| formula | space group | case | theory | surface energy σ [J m⁻²] |
|---|---|---|---|---|
| tetragonal Mg2NaKP2(001) slab | P4mm | - | ML-DFT (r2SCAN) | 0.26 |
| Sr5Cu6As6Rh6 | Pn-3 | (100) surface | ML-DFT (r2SCAN) | 1.06 |
| Mg2MnNi2Zn | C2 | (001) surface | ML-DFT (r2SCAN) | 1.48 |
| triclinic LaScB2O6(001) slab | P-1 | - | ML-DFT (r2SCAN) | 0.84 |